Predictions of a model fitted to DFT for materials that may not exist (not calculations).

Q: What does ML-DFT (r2SCAN) give for Y3Cd in contact with HfO2 (remark: a learned potential made the glass; this method failed a lab check)?
A: The effective work function is 3.29 eV.

Q: What does ML-r2SCAN+rVV10 give for the (111) surface of BaLa2Se4 (space group P-4m2)?
A: The ionization energy is 4.98 eV.

Q: What does ML-r2SCAN+rVV10 give for Ca2SeBr2 (space group No. 166)?
A: The predicted band gap is 3.63 eV.

Q: What does ML-r2SCAN+rVV10 with HSE06 band edges give for cubic InSb(110)/trigonal Ho2O2Se(0001) (remark: 4f levels left out)?
A: The valence offset (film less substrate) is 0.84 eV.

Q: What does ML-DFT (PBEsol) give for GaBO3 (space group No. 167)?
A: The energy of formation is -2.20 eV/atom.

Task: estimate the ML-DFT (r2SCAN) result for amorphous Si51Al25Mg24 oxide (remark: a learned potential made the glass).
Answer: static dielectric constant 6.20

Task: estimate the ML-r2SCAN+D3 result for amorphous As28Ge72 (remark: a learned potential made the glass).
Answer: formation energy -0.08 eV/atom

Q: What does ML-DFT (r2SCAN) give for Ti3Zr2Pt (space group Immm)?
A: The plasma frequency is 2.90 eV.

Task: estimate the ML-DFT (r2SCAN) result for the (10-11) Na4C4As surface (space group No. 166).
Answer: work function 2.35 eV

Q: What does ML-DFT (r2SCAN) give for non-crystalline gallium indium bismuth oxide (In/(Ga+In+Bi) = 0.37, Bi/(Ga+In+Bi) = 0.17) (remark: a learned potential made the glass)?
A: The static dielectric constant is 15.9.

Task: estimate the ML-DFT (r2SCAN) result for Hf6Ga2Ti (space group No. 189).
Answer: energy of formation -0.27 eV/atom

Q: What does ML-r2SCAN+rVV10 give for chalcopyrite MgGeP2(001)/orthorhombic V2MoO8(010) (remark: this method failed a lab check)?
A: The work of separation is 2.00 J/m².

Q: What does ML-r2SCAN+U give for CoO2 (space group C2/c)?
A: The mean electron mass is 4.1 m_e.

Task: estimate the ML-hybrid DFT (HSE06) result for Ti2TaO2N (space group P-4m2).
Answer: predicted band gap 0.00 eV

Task: estimate the ML-r2SCAN+rVV10 with HSE06 band edges result for bcc Nb(100)/cubic ScN(100) (remark: this method failed a lab check).
Answer: electron barrier -0.05 eV

Task: estimate the ML-DFT (r2SCAN) result for crystalline Ni3Ir on amorphous Al2O3 with 7 O/nm² between them (remark: a learned potential made the glass; this method failed a lab check).
Answer: effective work function 6.27 eV